This document contains no calculations or measurements, only machine-learned estimates of what each named method would give. Some random noise has been added.

Within ML-r2SCAN, the interface segregation energy (referenced to the dopant inside the semiconductor, negative if the best interface site attracts it) for an interstitial Ag atom at the junction of Rh and Ge(110) (remark: an idealized interface) comes to -2.3 eV.
The table lists the ML-r2SCAN segregation energy (negative when the best interface site is more stable than a site inside the semiconductor) for the Na interstitial at the Zr5Ge3/Si(001) interface (remark: an idealized interface) as -2.5 eV.
The table lists the ML-r2SCAN segregation energy (negative when the best interface site is more stable than a site inside the semiconductor) for an interstitial Mo atom at the junction of PdBi2 and SiGe(110) (remark: an idealized interface) as about -1.51 eV.
In this work, the segregation energy (best interface site versus semiconductor bulk, negative values favour pile-up) for an interstitial vanadium atom where ScGe meets SiGe(110) (remark: an idealized interface) at the ML-r2SCAN level is about -1.76 eV.
Using ML-r2SCAN, we find that the interface segregation energy (referenced to the dopant inside the semiconductor, negative if the best interface site attracts it) for Te at a site normally held by Si in the interfacial region of ScNi2Ga (relaxed from COD 1523490)/Si(110) (remark: an idealized interface) is -2.0 eV.
Going by ML-r2SCAN, the interface segregation energy (referenced to the dopant inside the semiconductor, negative if the best interface site attracts it) for vanadium at an interstitial site at the boundary between Ge(001) and a film of amorphous HfO2 (remark: an idealized interface; a learned potential made the glass) should be -3.7 eV.
We report the ML-r2SCAN dopant segregation energy (best interface site relative to the semiconductor interior, negative if the interface is preferred) for interstitial Ag at the boundary between SiGe(001) and a film of amorphous Ca0.8Ge0.2O1.2 (remark: an idealized interface; a learned potential made the glass) as about -1.3 eV.
System: a single Sn atom replacing Si in the interfacial region of V2C/Si(001) (remark: an idealized interface); functional: ML-r2SCAN; best-site segregation energy: -0.9 eV.
Method: ML-r2SCAN; property: segregation energy (minimum dopant energy over interface sites minus its energy within the semiconductor); structure: Sn on the Si sublattice where Ti meets Si(110) (remark: an idealized interface); value: -0.1 eV.
Note that the ML-r2SCAN interfacial segregation energy (energy at the preferred interface site, taking the semiconductor interior as zero) for the Zr3Si2/Ge(110) interface with Co at an interstitial site (remark: an idealized interface) is -2.1 eV.
ML-r2SCAN energy of segregation (dopant at the optimal interface site minus dopant in the semiconductor) for Ga on a host lattice site at the buried interface of amorphous Al0.6Si0.4O1.7-covered Si(001) (remark: an idealized interface; a learned potential made the glass): -0.01 eV.
For reference, the ML-r2SCAN dopant segregation energy for an interface between Cd and Si(111) containing one vanadium atom in an interstitial position (remark: an idealized interface) is about -1.3 eV.
Note on a substitutional Te atom at the interface of Cr on SiGe(110) (remark: an idealized interface): dopant segregation energy (best interface site relative to the semiconductor interior, negative if the interface is preferred) with ML-r2SCAN is -1.6 eV.
